Estimates for ideal, clean interfaces

α-Al (110) on top of cubic nickel monoaluminide (111) was studied in estimated r2SCAN+rVV10, where its work of separation equals 3.6 J/m².